Predictions of a model fitted to DFT for materials that may not exist.

cubic indium phosphide (110)/hexagonal zinc oxide (0001)A; ML-r²SCAN+rVV10 (remark: this method failed a lab check); work of separation W_sep 1.5 J/m^2
hexagonal beryllium(0001)/cubic barium stannate (100); ML-r²SCAN+rVV10 (remark: this method failed a lab check); work of separation W_sep 2.0 J/m^2
Pm-3m HoRh(110) on P63mc CdSe(11-20); ML-r²SCAN+rVV10 (remark: this method failed a lab check); work of separation W_sep 1.6 J/m^2
tetragonal dicobalt boride (110)/C15 PrMg₂(111); ML-r²SCAN+rVV10 (remark: this method failed a lab check); work of separation W_sep 3.6 J/m^2
CsCl-type LiTl(100)/anti-ThCr2Si2-type Gd₂BiO₂(001); ML-r²SCAN+rVV10 (remark: this method failed a lab check); work of separation W_sep 1.9 J/m^2
trigonal discandium carbide (011̄1)/L21 Co₂FeAl(110); ML-r²SCAN+rVV10 (remark: this method failed a lab check); work of separation W_sep 3.0 J/m^2
cubic zinc sulfide (110)/orthorhombic Sr₃P₄(100); ML-r²SCAN+rVV10 (remark: this method failed a lab check); work of separation W_sep 0.7 J/m^2
rhombohedral RbHoO₂(0001)/tetragonal K₂HgO₂(001); ML-r²SCAN+rVV10 (remark: this method failed a lab check); work of separation W_sep 0.3 J/m^2
monoclinic lanthanum tantalate (001)/cubic iridium triphosphide (110); ML-r²SCAN+rVV10 (remark: this method failed a lab check); work of separation W_sep 1.3 J/m^2
cubic hafnium nitride (100)/tetragonal copper indium diselenide (110); ML-r²SCAN+rVV10 (remark: this method failed a lab check); work of separation W_sep 1.5 J/m^2
tetragonal calcium peroxide (001)/cubic rubidium hexachlorostannate (111), coincidence cell 2; ML-r²SCAN+rVV10 (remark: this method failed a lab check); work of separation W_sep 0.3 J/m^2
orthorhombic arsenic pentoxide (101)/rhombohedral uranyl fluoride (0001); ML-r²SCAN+rVV10 (remark: this method failed a lab check); work of separation W_sep 0.3 J/m^2
tetragonal tantalum dioxide (100)/orthorhombic V₃B₄(001); ML-r²SCAN+rVV10 (remark: this method failed a lab check); work of separation W_sep 3.0 J/m^2
P-4m2 Si3Ge(112) [diamond structure (110)] on P3221 SiO2(01-11), fit 4; ML-r²SCAN+rVV10 (remark: this method failed a lab check); work of separation W_sep 1.7 J/m^2
cubic platinum diphosphide (110)/perovskite gadolinium scandate (110); ML-r²SCAN+rVV10 (remark: this method failed a lab check); work of separation W_sep 1.5 J/m^2
orthorhombic zirconium monosilicide (010)/tetragonal barium titanate (100); ML-r²SCAN+rVV10 (remark: this method failed a lab check); work of separation W_sep 1.6 J/m^2
hexagonal tungsten carbide (101̄0)/cubic zinc sulfide (100), coincidence cell 2; ML-r²SCAN+rVV10 (remark: this method failed a lab check); work of separation W_sep 1.3 J/m^2
tetragonal TiAlN₂(001) [rock salt (100)]/rhombohedral strontium cyanamide (011̄2), coincidence cell 2; ML-r²SCAN+rVV10 (remark: this method failed a lab check); work of separation W_sep 0.8 J/m^2
cubic calcium oxide (100)/tantalum nitride (112̄0) (P6̄m2); ML-r²SCAN+rVV10 (remark: this method failed a lab check); work of separation W_sep 1.8 J/m^2
η′-Cu₆Sn₅(100)/hexagonal beryllium oxide (112̄0); ML-r²SCAN+rVV10 (remark: this method failed a lab check); work of separation W_sep 0.4 J/m^2
cubic rubidium bromide (100)/hexagonal copper aluminum oxide (101̄0); ML-r²SCAN+rVV10 (remark: this method failed a lab check); work of separation W_sep 0.3 J/m^2
tetragonal magnesium fluoride (110)/hexagonal zinc oxide (112̄0); ML-r²SCAN+rVV10 (remark: this method failed a lab check); work of separation W_sep 0.8 J/m^2
cubic copper(I) iodide (110)/silica(100) (I4̄2d), coincidence cell 2; ML-r²SCAN+rVV10 (remark: this method failed a lab check); work of separation W_sep 1.0 J/m^2
trigonal Co₂AlSi₂(112̄0)/rhombohedral sodium lutetium sulfide (101̄4); ML-r²SCAN+rVV10 (remark: this method failed a lab check); work of separation W_sep 0.8 J/m^2